formula  space group  theory  remark  result
Ti3W4B8  Immm  ML-r²SCAN  -  predicted energy gap 0.0 eV
selenium in copper at 500 K  -  ML-r²SCAN  -  segregation free energy at grain boundaries (ΔF_seg) -0.8 eV
S4TaTl3  P6_3  ML-r²SCAN  -  low-frequency dielectric constant 14
rhombohedral RbYS2 (0001)/cubic Lu2O3 (110) interface  -  ML-r2SCAN+rVV10  this method failed a lab check  separation work 0.5 J/m^2